crystal	space group	case	theory	remark	result
In$_{0.3125}$Ga$_{0.6875}$As$_{0.9375}$P$_{0.0625}$/AlSb (substrate: GaAs(001))	-	-	ML-HSE06 + SOC	this method failed a lab check	ΔE$_c$ (AlSb relative to In$_{0.3125}$Ga$_{0.6875}$As$_{0.9375}$P$_{0.0625}$) 0.26 eV
Al$_3$Sc(111)/Ta-terminated Ta$_2$B(001)	-	-	ML-r2SCAN+rVV10	this method failed a lab check	work of separation 3.76 J m⁻²
GaAs(110) (F-43m) covered by GaN(110) (F-43m)	-	-	ML-r2SCAN+rVV10 with HSE06 band edges	-	ΔE$_v$ (GaN relative to GaAs) -1.75 eV
Ca1 P1 Pd5	P4/mmm, #123	(1 1 0) surface plane	ML-DFT-r2SCAN	-	γ$_{surf}$ 1.37 J m⁻²
Ge1 Pd1 Sn2	I-42d, #122	-	ML-HSE06+D3	-	estimated band gap 0.00 eV
Mg8Sn5	Pnma	-	ML-DFT-r2SCAN	-	estimated band gap 0.00 eV
Cr1 Hf1 O6 Sn1	P4$_2$nm, #102	-	ML-r2SCAN+U	-	electron effective mass m* 8.0 mₑ
Ca1 F7 Tl1	P2$_1$/c, #14	-	ML-r2SCAN+rVV10	-	electron effective mass m* 1.83 mₑ
Ag1 Fr1 Lu2 S4	P-31c, #163	-	ML-r2SCAN+rVV10	-	hole effective mass 0.86 mₑ
Al1 B2 P3	Imm2, #44	(0 0 1) surface plane	ML-DFT-r2SCAN	-	IP 5.44 eV
LaSeI	P63/mmc	I vacancy	ML-DD-RSH-CAM	further charges may be stable	trap level E$_t$ − E$_v$ (+1/0) 3.08 eV
NbC/GaAs(001) contact	-	-	ML-DFT-r2SCAN	-	specific interface energy γ$_i$ 0.84 J m⁻²
Sr6ScCo(BO3)6	R-3	O vacancy, in the growth that favours it most	ML-r2SCAN with HSE06 band edges	further charges may be stable	formation energy for E$_F$ in the middle of the band gap 1.63 eV
Hf$_{0.49}$Y$_{0.38}$Ga$_{0.13}$O$_x$N$_y$ glass (N/(N+O) = 0.19)	-	-	ML-DFT-r2SCAN	a learned potential made the glass	static relative permittivity 19.8
amorphous Ta64Ti36 oxide	-	-	ML-r2SCAN+rVV10	a learned potential made the glass	Young modulus 98 GPa
C2H2AgN7O4	P212121	(011) surface	ML-RPBE	-	E$_{ads}$(H) from RPBE 0.23 eV